Surrogate-model predictions

| formula | symmetry | system | method | remark | result |
|---|---|---|---|---|---|
| zinc-blende BAs | - | Si on As's site next to interstitial K | ML-estimated HSE06 | - | binding energy of the pair in charge state 0 0.62 eV |
| wurtzite GaN | P63mc | one Sr atom in place of a host Ga atom paired with Co at an interstitial site at nearest-neighbour distance | ML-predicted HSE06 | shallow levels aren't counted | energy of the +1/0 transition below the conduction band bottom 1.26 eV |
| zircon-type ZrSiO4 | - | substitutional W on the Zr site and one Fe atom in place of a host Si atom on neighbouring sites | surrogate HSE06 | shallow levels aren't counted | -1/-2 transition level relative to the CBM (downward) 1.57 eV |
| monoclinic ZrO2 | - | Hf_Zr-C_i pair | surrogate HSE06 | - | pair binding energy at total charge -1 0.04 eV |